Estimates from a network trained on simulations for known or invented materials (not calculations):

ML-r2SCAN+rVV10 predicts that CsErCdTe3 (#63) (remark: without LO-TO splitting) has a highest zone-center phonon of 167 cm-1. ML-r2SCAN+rVV10 gives BaCdCl4 (#167) (remark: without LO-TO splitting) a highest zone-center phonon of 252 cm-1. ML-r2SCAN+U predicts that YPo2BO7 (R32) (remark: without LO-TO splitting) has a highest zone-center phonon of 1036 cm-1. ML-r2SCAN meta-GGA gives gadolinium hydroxide (#176) (remark: without LO-TO splitting) a highest zone-center phonon of 3775 cm-1. ML-r2SCAN meta-GGA gives strontium nitride hydride (#227) (remark: without LO-TO splitting) a highest zone-center phonon of 712 cm-1. ML-r2SCAN meta-GGA gives La2MgP2Se3O15 (#44) (remark: without LO-TO splitting) a highest zone-center phonon of 1106 cm-1. ML-r2SCANh predicts that SrY3HfN5 (#1) (remark: without LO-TO splitting) has a highest zone-center phonon of 655 cm-1. ML-r2SCAN meta-GGA predicts that KUSbO6 (Ima2) (remark: without LO-TO splitting) has a highest zone-center phonon of 844 cm-1. ML-r2SCAN meta-GGA gives Rb3TiO6 (#148) (remark: without LO-TO splitting) a highest zone-center phonon of 967 cm-1. ML-r2SCAN meta-GGA predicts that MnAg2S2 (P-3m1) (remark: without LO-TO splitting) has a highest zone-center phonon of 272 cm-1. ML-r2SCAN+rVV10 gives C10H16N2O3S4 (#15) (remark: without LO-TO splitting) a highest zone-center phonon of 3290 cm-1. ML-r2SCAN meta-GGA predicts that silver metagermanate (#2) (remark: without LO-TO splitting) has a highest zone-center phonon of 807 cm-1. ML-r2SCAN meta-GGA gives Mg2CuMoO6 (R3) (remark: without LO-TO splitting) a highest zone-center phonon of 786 cm-1. ML-r2SCAN+U gives K2MnSi4O10 (#2) (remark: without LO-TO splitting) a highest zone-center phonon of 1160 cm-1. ML-r2SCANh predicts that Fr2MgFe(CN)6 (#225) (remark: without LO-TO splitting) has a highest zone-center phonon of 2259 cm-1. ML-r2SCAN meta-GGA predicts that Mg2TaN3 (#36) (remark: without LO-TO splitting) has a highest zone-center phonon of 848 cm-1. ML-r2SCAN meta-GGA predicts that Y2TiO5 (#63) (remark: without LO-TO splitting) has a highest zone-center phonon of 745 cm-1. ML-r2SCAN meta-GGA predicts that V3InB4Mo (#194) (remark: without LO-TO splitting) has a highest zone-center phonon of 788 cm-1. ML-r2SCAN meta-GGA gives SmHfF7 (P21/c) (remark: without LO-TO splitting) a highest zone-center phonon of 641 cm-1. ML-r2SCAN+rVV10 predicts that Hg2Sb3Br (#15) (remark: without LO-TO splitting) has a highest zone-center phonon of 191 cm-1. ML-r2SCAN+rVV10 gives HfTeS (P3m1) (remark: without LO-TO splitting) a highest zone-center phonon of 291 cm-1. ML-r2SCANh predicts that FrPaO3 (Pm-3m) (remark: without LO-TO splitting) has a highest zone-center phonon of 370 cm-1. ML-r2SCAN meta-GGA gives NaZn(CO3)(OH) (#31) (remark: without LO-TO splitting) a highest zone-center phonon of 3487 cm-1. ML-r2SCAN meta-GGA predicts that Ra8Ta3MnCr4O24 (Pmm2) (remark: without LO-TO splitting) has a highest zone-center phonon of 790 cm-1.